formula  space group  system  method  formation enthalpy [eV]
ScTe₃  Pm-3m  neutral Te vacancy (VTe), Te-rich growth conditions  ML-r2SCAN  0.1
Na25Zr12CN23  Cm  neutral N vacancy, N-rich  ML-r2SCAN  2.8
Ba2PdAg3Sb4  P-4m2  neutral Ba vacancy, Ba-rich  ML-r2SCAN+rVV10  4.4
SrBaSn  Pnma  neutral Ba vacancy, Ba-rich  ML-r2SCAN  2.3
AuRbTe  P6₃/mmc  neutral Rb vacancy (VRb), Rb-rich growth conditions  ML-r2SCAN+rVV10  2.4
EuMnF₄  I4/mcm  neutral Mn vacancy (VMn), Mn-rich growth conditions  ML-r2SCAN  1.8
RhIn₆La₇O₂₁  P-1  neutral In vacancy (VIn), In-rich growth conditions  ML-r2SCAN  4.2
PaGaC2  P3m1  neutral Ga vacancy, Ga-rich  ML-r2SCAN  2.3
MgAgAsS₃  Cc  neutral S vacancy (VS), S-rich growth conditions  ML-r2SCAN  1.8
V₃AlGa₂O₁₂  C2/m  neutral O vacancy (Vac_O), O-rich growth conditions  ML-r2SCAN+U  2.6
La3NiRhPd4  P-6  neutral La vacancy, La-rich  ML-r2SCAN+rVV10  3.9
TaMnCoRu  F-43m  neutral Ta vacancy, Ta-rich  ML-r2SCAN  3.4
FeNiSn6  Pn-3  neutral Fe vacancy, Fe-rich  ML-r2SCAN  0.4
Ir₃PtHg₄O₁₄  R-3m  neutral O vacancy (VO), O-rich growth conditions  ML-r2SCAN  0.6
Mg₃Ag₂Th  P6/mmm  neutral Mg vacancy (VMg), Mg-rich growth conditions  ML-r2SCAN  1.4
PbCaO₃  R3c  neutral O vacancy (VO), O-rich growth conditions  ML-r2SCAN  2.1
Ru₃Cu₂O₁₀  C2/m  neutral O vacancy (VO), O-rich growth conditions  ML-r2SCAN  1.4
BaGaAlSe4  P4/nbm  neutral Al vacancy, Al-rich  ML-r2SCAN+rVV10  5.4
Ga₄ZrC₄  P-3m1  neutral C vacancy (VC), C-rich growth conditions  ML-r2SCAN  -0.3
Nd2TaPO6  P21/c  neutral O vacancy, O-rich  ML-r2SCAN  5.6
Ga₇Ni₁₂Sr₂  Pmmm  neutral Ga vacancy (VGa), Ga-rich growth conditions  ML-r2SCAN  2.2
La₄GeP₂O  P2/m  neutral Ge vacancy (VGe), Ge-rich growth conditions  ML-r2SCAN+rVV10  1.7
Cu2CdSnTe2S2  C2  neutral Sn vacancy, Sn-rich  ML-r2SCAN+rVV10  2.5
In₂Zn₃Te₆  C2  neutral Te vacancy (VTe), Te-rich growth conditions  ML-r2SCAN+rVV10  2.0
BaPSe₃  P2₁/c  neutral Ba vacancy (VBa), Ba-rich growth conditions  ML-r2SCAN+rVV10  8.1
Pd₅MnSi  P4/mmm  neutral Mn vacancy (VMn), Mn-rich growth conditions  ML-r2SCAN  2.6
Y₅TeS₅  C2/m  neutral S vacancy (VS), S-rich growth conditions  ML-r2SCAN  4.8
Ba4PtO6  R-3c  neutral Ba vacancy, Ba-rich  ML-r2SCAN  6.0
Cu₂Pt₉Co  P4/mmm  neutral Co vacancy (VCo), Co-rich growth conditions  ML-r2SCAN  1.2
VTiNaO₄  P4₃  neutral O vacancy (Vac_O), O-rich growth conditions  ML-r2SCAN+U  5.7
CuLiO₂  C2/c  neutral O vacancy (VO), O-rich growth conditions  ML-r2SCAN+U  1.6
SSb₂O₆  P4₂/mnm  neutral O vacancy (VO), O-rich growth conditions  ML-r2SCAN+U  1.9